Values estimated by a neural network for real and hypothetical materials (not first-principles results)

KLiNdI6 (P-31c) was studied in ML-r²SCAN+U shifted to the HSE06 gap, where its optical anisotropy Δn in the long-wavelength limit equals 0.074.